Output of a DFT surrogate for materials that may not exist.

At the ML-r2SCAN level, monoclinic Cu2AlSeS2 in Cc, #9 shows an average sound velocity of 2.8 km s⁻¹.
According to ML-r2SCAN, tetragonal NbAl2FeSi3Ru9 in P4/mmm, #123 has a lowest-energy plasmon of 22 eV.
According to ML-r²SCAN+rVV10, triclinic Si24H21F2AsO3 in P1, #1 has a transverse sound velocity of 2.4 km s⁻¹.
According to ML-r2SCAN, hexagonal Ho2Ti6Cr2Ge2Rh in P63/mmc, #194 has an imaginary part of the interband dielectric function at 1.5 eV of 28.